Output of a DFT surrogate for possibly hypothetical materials (not simulated directly):

Q: What does ML-r²SCAN give for Ta2MgY4Ra3O15 in P-3m1, no. 164?
A: The valence-band hole effective mass is 2.52 m₀.

Task: estimate the ML-r²SCAN+rVV10 result for amorphous Ge0.45Si0.31La0.13Ti0.11Ox (remark: a learned potential made the glass).
Answer: mass density 3.73 g/cm³

Task: estimate the ML-r²SCAN+U result for a neutral vacancy on the vanadium sublattice in Sn3V2N2O12 in I4/mmm, no. 139 (in the vanadium-rich limit).
Answer: formation enthalpy 9.33 eV

Task: estimate the ML-r²SCAN+rVV10 with HSE06 band edges result for the Ta(110)/trigonal boria-type B2O3(01−11) interface.
Answer: electron Schottky barrier 3.28 eV

Task: estimate the ML-HSE06 + spin-orbit coupling result for the AlPSb (Sb content 68.75%)/HgCdS (Hg content 50%) heterojunction grown on InP(001) (remark: this method failed a lab check).
Answer: ΔEc (Hg0.5Cd0.5S relative to AlP0.3125Sb0.6875) -1.22 eV

Task: estimate the ML-r²SCAN+rVV10 with HSE06 band edges result for the Fe(110)/1L-GaS contact (remark: this method failed a lab check).
Answer: electron Schottky barrier 0.74 eV

Q: What does ML-r²SCAN give for C6H7AuN4 in P-1, no. 2?
A: The predicted energy gap is 3.56 eV.

Q: What does ML-r²SCAN+rVV10 with HSE06 band edges give for R-3m NaHoS2(0001) on P63mc BeO(10-10) (remark: 4f levels left out)?
A: The ΔEv (NaHoS2 relative to BeO) is 4.49 eV.

Task: estimate the ML-r²SCAN+rVV10 result for LaSrAsO in Pmc21, no. 26.
Answer: valence-band hole effective mass 0.52 m₀

Task: estimate the ML-HSE result for Mg2Cr9S2 in I-4m2, no. 119.
Answer: predicted energy gap 0.00 eV

Task: estimate the ML model of a dielectric-dependent hybrid + spin-orbit coupling result for the AgNbO3/LaAl0.75Sc0.25O3 heterojunction grown on Ca0.5Pb0.5SnO3(001) (remark: this method failed a lab check).
Answer: ΔEv (AgNbO3 relative to LaAl0.75Sc0.25O3) 0.78 eV

Task: estimate the ML-r²SCAN+rVV10 result for the (001) surface of BaMnTe4 in P4/nbm.
Answer: surface energy 0.43 J/m2